Please note that all values here are machine-learned estimates of the indicated method's results, not actual calculations or measurements. Some random noise has been added.

Property: energy of segregation (dopant at the optimal interface site minus dopant in the semiconductor); system: BaGe (relaxed from COD 2311050) on Si(111) with a single Cu interstitial at the interface (remark: an idealized interface); ML-r²SCAN value: about -1.4 eV.
For an Ag–C defect pair ($\mathrm{Ag_{i}}$–$\mathrm{C_{i}}$) in rocksalt magnesium oxide, the binding energy (positive if they attract) (between neutral defects) expected from ML-HSE is 5.1 eV.
The value we adopt for the ML-HSE binding energy (separated minus paired, all defects neutral) of substitutional Te on the Se site and one Mn atom adsorbed on the sheet side by side in single-layer WSe2 is 1.70 eV.
The table lists the ML-r²SCAN dopant segregation energy for an extra Nb atom between lattice sites placed at the V3Si-on-Si(110) interface (remark: an idealized interface) as -1.56 eV.
With the ML-r²SCAN functional, the relaxed adhesion energy (work per area to split the interface, minimized over which surface keeps the impurity) for Ru(0001) on Ta2C(01-12) with 0.36 ML of N between them (remark: not checked against measurements) works out to about 2.80 J/m2.
When a dopant-vacancy complex of composition Zn2V in diamond cubic Si (Fd-3m) is treated with ML-HSE, the cluster binding energy (isolated neutral vacancy and dopants minus the neutral cluster) is about 3.8 eV.
Going by ML-r²SCAN, the segregation energy per atom (most stable interface position minus a position inside the semiconductor) for an extra Ag atom between lattice sites located at the Si(001)/ZrGe boundary (remark: an idealized interface) should be about -3.1 eV.
